ML-r2SCAN meta-GGA gives trigonal Am$_2$O$_2$S in P$\bar{3}$m1, trigonal a reflectance (550 nm) of 14 %.

ML-r2SCAN meta-GGA gives rhombohedral BaMg$_2$Ag$_2$In$_2$ in R$\bar{3}$m, rhombohedral a reflectance (550 nm) of 46 %.

ML-r2SCAN meta-GGA predicts that tetragonal Mn$_5$Pd$_3$ in P4/mmm, tetragonal has a reflectance (550 nm) of 56 %.

ML-r2SCAN meta-GGA gives NbZr2Pd9 in P4/mmm a reflectance (550 nm) of 62 %.

ML-r2SCAN meta-GGA predicts that Au5SnAl in P4/mmm has a reflectance (550 nm) of 76 %.

ML-r2SCAN meta-GGA predicts that Th4Zr4Sb10Pd5 in I41/amd has a reflectance (550 nm) of 49 %.

ML-r2SCAN meta-GGA predicts that orthorhombic Ta$_3$Co$_5$Ir$_3$W in Fmm2, orthorhombic has a reflectance (550 nm) of 57 %.

ML-r2SCAN meta-GGA predicts that tetragonal NHfZr$_2$C in P4/mmm, tetragonal has a reflectance (550 nm) of 42 %.

ML-r2SCAN meta-GGA predicts that triclinic W$_2$Ni$_5$Ca$_2$ in P$\bar{1}$, triclinic has a reflectance (550 nm) of 54 %.

ML-r2SCAN meta-GGA gives orthorhombic Y$_2$Ni$_2$Rh in Immm, orthorhombic a reflectance (550 nm) of 56 %.

ML-r2SCAN+rVV10 gives orthorhombic Ho$_5$Al$_2$Bi$_2$ in Cmce, orthorhombic a reflectance (550 nm) of 42 %.

ML-r2SCAN meta-GGA predicts that Cu3InC in Pm-3m has a reflectance (550 nm) of 52 %.

ML-r2SCAN meta-GGA gives tetragonal VGaB$_2$ in I4/mmm, tetragonal a reflectance (550 nm) of 51 %.

ML-r2SCAN meta-GGA predicts that monoclinic FrK$_2$Mg$_6$P$_6$ in Pm, monoclinic has a reflectance (550 nm) of 19 %.

ML-r2SCAN meta-GGA gives orthorhombic Mg$_2$Ni$_3$In in Cccm, orthorhombic a reflectance (550 nm) of 50 %.

ML-r2SCAN meta-GGA predicts that tetragonal MgZr$_2$Ni in P4mm, tetragonal has a reflectance (550 nm) of 59 %.